Estimated by a model fitted to DFT

ML-r2SCAN+rVV10 predicts that tetragonal tellurium dioxide (101) on top of rhombohedral yttrium oxyfluoride (0001) has a work of separation of 0.4 J/m².

ML-r2SCAN+rVV10 predicts that ruthenium(0001) on top of B-terminated molybdenum diboride (0001) (remark: this method has passed no lab check, and failed one on pairs that react) has a work of separation of 4.7 J/m².

ML-r2SCAN+rVV10 gives Fm-3m Pd(100) on I-4 Ni3P(101) a work of separation of 3.6 J/m².

ML-r2SCAN+rVV10 gives hexagonal boron nitride (0001) on top of rhombohedral KNdTe<sub>2</sub>(10-11) a work of separation of 0.2 J/m².

ML-r2SCAN+rVV10 predicts that cubic yttrium dodecaboride (100) on top of η′-Cu<sub>6</sub>Sn<sub>5</sub>(001) has a work of separation of 2.2 J/m².

ML-r2SCAN+rVV10 gives bcc sodium(100) on top of trigonal dititanium oxide (10-10) a work of separation of 1.2 J/m².

ML-r2SCAN+rVV10 predicts that cubic YIr<sub>2</sub>(110) on top of A15 trichromium silicide (100) has a work of separation of 4.5 J/m².

ML-r2SCAN+rVV10 predicts that orthorhombic LaRh(010) on top of cubic sodium fluoride (100) (remark: this method failed a lab check: work of separation) has a work of separation of 0.4 J/m².

ML-r2SCAN+rVV10 gives lithium(110) on top of Si-terminated lanthanum oxyorthosilicate (010) (remark: this method failed a lab check: a work of adhesion's change between two substrates) a work of separation of 1 J/m².

ML-r2SCAN+rVV10 predicts that P63/mmc Hf3Al3C5(0001) on Pm-3m Ni3Ge(111) has a work of separation of 3.7 J/m².

ML-r2SCAN+rVV10 predicts that monoclinic niobium ditelluride (20-1) on top of tetragonal bismuth oxyfluoride (001) (remark: this method failed a lab check: work of separation) has a work of separation of 0.3 J/m².

ML-r2SCAN+rVV10 gives tetragonal lanthanum copper oxyselenide (102) on top of tetragonal InGaAs<sub>2</sub>(100) [zincblende (110)] a work of separation of 0.8 J/m².

ML-r2SCAN+rVV10 gives tetragonal dicobalt boride (101) on top of WC-type molybdenum phosphide (10-11) a work of separation of 3.9 J/m².

ML-r2SCAN+rVV10 gives tetragonal SrGa<sub>4</sub>(112) on top of rhombohedral KLaO<sub>2</sub>(0001) (remark: this method failed a lab check: work of separation) a work of separation of 0.4 J/m².

ML-r2SCAN+rVV10 predicts that cubic niobium monoxide (100) on top of cubic NbRuSb(100) (remark: this method failed a lab check: work of separation) has a work of separation of 3.3 J/m².

ML-r2SCAN+rVV10 gives rock-salt holmium arsenide (100) on top of orthorhombic nickel monosilicide (001) a work of separation of 1.7 J/m².